Output of a DFT surrogate for known or invented materials (not simulated directly):

[ML-r2SCAN meta-GGA] Hf3Pt4Ge4 (space group Immm): reflectance at 633 nm = 49.2 %
[ML-r2SCAN meta-GGA] Ir₄AuV₅ (space group P4/mmm, tetragonal): reflectance at 633 nm = 58.8 %
[ML-r2SCAN meta-GGA] Au₆Ga₂InMnBa (space group P2, monoclinic): reflectance at 633 nm = 65.1 %
[ML-r2SCAN meta-GGA] CaNiGe (space group Pnma): reflectance at 633 nm = 48.3 %
[ML-r2SCAN meta-GGA] Al6AgAu (space group P4/mmm): reflectance at 633 nm = 74.3 %
[ML-r2SCAN meta-GGA] Ag₂MgBa₆ (space group Immm, orthorhombic): reflectance at 633 nm = 60.9 %
[ML-r2SCAN meta-GGA] Ni8Al2Se (space group P4/mmm): reflectance at 633 nm = 68.4 %
[ML-r2SCAN meta-GGA] Y3NiSi2 (space group Pnma): reflectance at 633 nm = 48.9 %
[ML-r2SCAN meta-GGA] AuSc₅As (space group P4/mmm, tetragonal): reflectance at 633 nm = 49.9 %
[ML-r2SCAN meta-GGA] TiIrGaZn (space group I-4m2): reflectance at 633 nm = 57.6 %
[ML-r2SCAN meta-GGA] Sc₇GeS₅ (space group Cmcm, orthorhombic): reflectance at 633 nm = 54.4 %
[ML-r2SCAN meta-GGA] Zr₂In₃Te₆Mo (space group P2/c, monoclinic): reflectance at 633 nm = 43.9 %
[ML-r2SCAN meta-GGA] Sc3RuZr (space group Fmmm): reflectance at 633 nm = 53.3 %
[ML-r²SCAN+rVV10] Ga₂Hf₄Te₇ (space group Fm-3m, cubic): reflectance at 633 nm = 35.8 %
[ML-r2SCAN meta-GGA] FeW₂ (space group I4/mmm, tetragonal): reflectance at 633 nm = 57.8 %
[ML-r2SCAN meta-GGA] Rh₄Ru₅Ni₅V₃Al₃ (space group Pn-3m, cubic): reflectance at 633 nm = 66.2 %
[ML-r2SCAN meta-GGA] Ga₃ZnCo₄ (space group P4/mmm, tetragonal): reflectance at 633 nm = 52.9 %
[ML-r2SCAN meta-GGA] VRu2Hf (space group P1): reflectance at 633 nm = 58.5 %
[ML-r2SCAN meta-GGA] Ni₂LaAsP (space group P-4m2, tetragonal): reflectance at 633 nm = 45.2 %
[ML-r2SCAN meta-GGA] In₄Cu₃ (space group P6₃/m, hexagonal): reflectance at 633 nm = 80.1 %
[ML-r2SCAN meta-GGA] Au₂AgTh (space group Fm-3m, cubic): reflectance at 633 nm = 65.9 %
[ML-r2SCAN meta-GGA] CuPtRh (space group P4/nmm, tetragonal): reflectance at 633 nm = 76.1 %
[ML-r2SCAN meta-GGA] Cu₂Nb₃La (space group P6/mmm, hexagonal): reflectance at 633 nm = 62.6 %
[ML-r2SCAN meta-GGA] TiHgSe₂ (space group P6₃/mmc, hexagonal): reflectance at 633 nm = 39.0 %